Pb3ScO6 in Cmmm, (021)-oriented surface by ML-r2SCAN+U+rVV10 => IP 5.61 eV
CaPtHf4O10 in P4/ncc, (101) surface by ML-DFT (r2SCAN) => IP 5.13 eV
NaCu2AsS4 in I-4, (110)-oriented surface by ML-DFT (r2SCAN) => IP 5.24 eV
HfTa2O7 in Pa-3, (100)-oriented surface by ML-r2SCAN+U => IP 8.37 eV
BaZn2P2 in P-3m1, (01-11)-oriented surface by ML-r2SCAN+rVV10 => IP 3.50 eV
P3H3C22 in P1, (01-1)-oriented surface by ML-DFT (r2SCAN) => IP 4.57 eV
Ca2GeS4 in Fddd, (111) surface by ML-r2SCAN+rVV10 => IP 5.13 eV
Sc2Hf2O7 in C2/c, (221)-oriented surface by ML-DFT (r2SCAN) => IP 6.75 eV
LiPTe2 in P2/m, (100)-oriented surface by ML-r2SCAN+rVV10 => IP 4.62 eV
AlP2O6 in Cmmm, (130)-oriented surface by ML-DFT (r2SCAN) => IP 6.53 eV
SnS in Pnma, (100) surface by ML-r2SCAN+rVV10 => IP 4.73 eV
Bi3O2S3 in I4/mmm, (112) surface by ML-r2SCAN+U => IP 4.67 eV